Estimates, from a fitted model

Columns: ML-estimated thermal conductivity κ [W/(m K)]; ML-estimated Young's modulus [GPa]; ML-estimated average atomic volume [Å³]; ML-estimated bulk modulus K [gigapascals]; ML-estimated rigidity [GPa]
Li$_9$Te$_6$Bi = 0.89, 33.9, 24, 26.2, 14
Pnna BiAsSe = 0.86, 57, 26, 49.1, 23
In$_{3.8}$As$_{0.2}$Se$_3$ = 0.86, 46.4, 27, 34.4, 18
SrMg$_2$As$_2$ = 5.8, 89, 25, 48.6, 38
NaHfSb = 5.5, 69, 24, 49.3, 27
NaSmS$_2$O$_7$ = 1.80, 69, 13.0, 58, 28
Sm$_3$Al$_5$O$_{12}$ = 8.3, 262, 11.1, 181, 110
Ca6TmIn2As7 = 1.09, 76, 25, 53, 31
Ba$_{0.8}$Sr$_{0.2}$F$_2$ = 3.14, 69, 18.9, 60, 27
MnSbSe3 = 1.47, 41.6, 25, 33.9, 17
NaY$_{0.2}$Lu$_{0.8}$F$_4$ = 3.12, 83, 12.6, 76, 33
F$_8$LuNa$_2$Y = 3.42, 85, 12.7, 76, 34
SiSbSeBr$_5$ = 0.58, 16.7, 33, 12.4, 6.5
VFeN = 13.3, 341, 9.7, 250, 130
CaTiSn = 2.84, 83, 25, 56, 33
Gd2.99Pb0.01Fe5O12 = 4.58, 183, 12.1, 157, 71
P-3m1 BaBe2As2 = 4.93, 106, 20, 62, 46
K$_{1.45}$Cs$_{1.55}$SiF$_7$ = 0.75, 31.9, 17.4, 27.9, 13
Li3Bi2I6Cl3 = 0.365, 21.7, 32, 17.7, 9
Li3InAs2 = 4.48, 79, 19.1, 42.9, 34
CdTe$_{0.7}$Se$_{0.3}$ = 2.56, 40.6, 32, 45.2, 15
Ge2I8BrCl = 0.489, 14.0, 41, 9.9, 5.4
K$_3$AuSe$_3$ = 0.71, 20.4, 32, 16.6, 7.9
Ca2Cd5SnP6 = 1.65, 85, 23, 59, 34
F$\bar{4}$3m ReNiSb = 18.7, 175, 16.8, 173, 67
Ce3Fe0.1Ga1.6S6.92O0.08 = 1.41, 73, 23, 66, 28
Zn$_3$Sn$_9$N$_{14}$ = 20.1, 238, 12.6, 165, 100
MgTe3Sn = 0.76, 37.6, 32, 28.9, 14
FeSb2Se4 = 1.29, 35.4, 25, 32.1, 14
YAgGe = 2.44, 138, 20, 93, 56
BiPdSeO = 1.32, 82, 17.9, 93, 32
La$_3$Rh$_5$O$_{12}$ = 4.45, 161, 12.5, 167, 61